Estimates, from a fitted model

Columns: ML-estimated energy gap [eV]; ML-estimated thermal conductivity [W/(cm K)]; ML-estimated melting point [K]; ML-estimated Debye temperature θ_D [K]
K0.8Ag0.2SnAsO5 (space group No. 33) 3.4 0.025 1366 369
InP0.26Sb0.74 0.27 0.048 881 219
MgSnTe3 0.78 0.0076 958 180
GeSe0.8O0.2 1.3 0.011 773 209
Ba3Sn0.7Sb2.3Se8 1.0 0.0043 1115 183
Mg3Sb0.52Bi1.48 0.14 0.012 1102 184
Al2SiTe3 1.9 0.028 1112 199
ordered Cd0.8Hg0.2Se0.8S0.2 1.2 0.013 1351 177